Properties predicted by machine learning for materials that may not exist:

glassy Si-H-C (33 at.% H and 29 at.% C, balance Si, 2.307 g/cc) was studied in ML-r²SCAN+rVV10 (remark: a learned potential made the glass), where its ΔE_f equals 0.1 eV/atom. Within ML-DFT (r2SCAN), the (100) face of sinhalite (MgAlBO4) is found to have a specific surface energy of 1.5 J/m^2. Within ML-DFT (r2SCAN), V_Sb× in SbPdS (space group I-4m2) (Sb-rich) is found to have a defect formation enthalpy ΔH_f of 1.4 eV. Within ML-DFT (r2SCAN), the (101) surface of Ti2WO2Br (space group P-1) is found to have a specific surface energy of 0.4 J/m^2. RbZnTaS4 (space group Pnma) was studied in ML-hybrid DFT (HSE06), where its electronic contribution to the dielectric constant equals 4.1. Rb8Au2Te5Br2Cl28 (space group P-1) was studied in ML-hybrid DFT (HSE06), where its estimated energy gap equals 2.7 eV. KTi(HPO4)(PO4) (space group C2) was studied in ML-r²SCAN+U, where its low-frequency dielectric constant equals 11. Within ML-HSE06+SOC, the In0.3125Al0.625Ga0.0625P–Al0.875Ga0.125As heterointerface, pseudomorphic on GaAs(001) (remark: this method failed a lab check) is found to have a conduction band discontinuity ΔE_c (positive if higher in the second layer) of 0.2 eV. amorphous SiO2/HfO2 with an oxide layer of 75% Gd and 25% Mo was studied in ML-DFT (r2SCAN) (remark: a learned potential made the glass; this method failed a lab check; the HfO2 is largely crystalline), where its V_th shift equals -0.34 V. Within ML-r²SCAN+rVV10, BaSr2Mg3P3F3 (space group C2/c) (remark: without LO-TO splitting) is found to have a highest optical phonon frequency at Γ of 417 cm⁻¹. Within ML-r²SCAN+rVV10, Fd-3m ZrMo2(111) on P63/mmc WS2(0001) (remark: this method failed a lab check) is found to have a work of separation of 1.8 J/m^2. Within ML-r²SCAN+U, Cs7Mn5TlBr18 (space group I4/mmm) is found to have a hole mass of 2.4 mₑ.